Learned estimates of DFT results for materials that may not exist (not calculations)

Calculations on the AlGaAs2(110)–RhGa interface with ML-DFT-r2SCAN yield an interface energy of 0.94 J/m².
With ML-DFT-r2SCAN, we obtain for Zr2Ni on Ge(110) an interface energy of -0.59 J/m².
Calculations on Hf5Sn3 on SiGe(001) with ML-DFT-r2SCAN yield an interface energy of 0.29 J/m².
Calculations on the α-Ga2O3(0001)–ScSi interface with ML-DFT-r2SCAN yield an interface energy of -5.18 J/m².
With ML-DFT-r2SCAN, we obtain for the β-Ga2O3(001)–ScNiSi interface an interface energy of -1.40 J/m².
Calculations on the Ge(111)–TiN interface with ML-DFT-r2SCAN yield an interface energy of 1.80 J/m².
With ML-DFT-r2SCAN, we obtain for the AlAs(001)–NbZn3 interface an interface energy of 1.07 J/m².
With ML-DFT-r2SCAN, we obtain for the GaN(10-10)–V2B3 interface an interface energy of 2.44 J/m².